A fitted model's guesses for known or invented materials

We ran ML-r2SCAN+rVV10 with HSE06 band edges on Cd2GeAs4 (001) [Pnma] with a Ni3Si (100) [Pm-3m] overlayer (remark: this method failed a lab check) and found that its Ec − EF at the interface is 0.59 eV.